* Ga₂Sr₃O₆ (space group I4/mmm), O-site N: ML-r2SCAN with HSE06 band edges (remark: further charges may be stable) trap level Et − Ev (1+/0) 0.51 eV